Machine-learning estimates, not calculations

rutile GeO2, B atom at an interstitial site in the +1 charge state; surrogate r2SCAN; activation energy for migration 1.46 eV
Ga2O3 in C2/m, mobile interstitial Sn, q = 0, β-phase; surrogate r2SCAN; diffusion barrier 0.58 eV
fluorite-type NiSi2, Pt_Si–V_Si pair; surrogate r2SCAN; activation energy for migration 2.09 eV
MgO in Fm-3m, interstitial Na in the +1 charge state, rock-salt; ML-predicted HSE06; migration barrier 1.07 eV
Si in Fd-3m, Cr_i^+1, diamond-cubic; estimated r2SCAN; migration barrier 0.76 eV
4H-SiC, interstitial P carrying total charge +2; ML-r2SCAN; energy barrier for diffusion (excluding formation) 1.77 eV
ZnTe, N in interstitial configuration in the -3 charge state, zinc-blende; ML-r2SCAN; migration barrier 1.34 eV
SnO, Pd_i^0, tetragonal; estimated r2SCAN; migration barrier 0.71 eV
C in Fd-3m, Te_int^0, diamond-cubic; ML-estimated r2SCAN; migration barrier 6.32 eV
zinc-blende ZnS, 0 state of mobile interstitial Hf; estimated r2SCAN; migration barrier 1.17 eV
germanium, Te on the Ge site paired with a Ge vacancy carrying total charge 0; estimated r2SCAN; migration barrier 1.2 eV
zinc-blende InP, interstitial Te, q = 0; ML-predicted r2SCAN; migration barrier 0.92 eV